crystal & symmetry & case & functional & remark & result \\
\hline
crystalline CuIr/a-HfO$_{2}$ interface, interfacial oxygen 2 nm⁻² & - & - & ML-r2SCAN meta-GGA & a learned potential made the glass & unrelaxed work of separation 1.77 J/m2 \\
orthorhombic Al2 Bi3 K3 & Cmcm & Bi on the Al site & ML-r2SCAN+rVV10 with HSE06 band edges & further charges may be stable & transition level ε(+1/0) measured from the VBM 0.19 eV \\
CaGaAlO4 & Imma & (110) surface & ML-r2SCAN meta-GGA & - & γ$_{surf}$ 0.77 J/m2 \\
Na3BP2 & P21/c & Rh on Na's site & ML-HSE06 hybrid DFT & further charges may be stable & transition level ε(+1/0) measured from the VBM 0.76 eV \\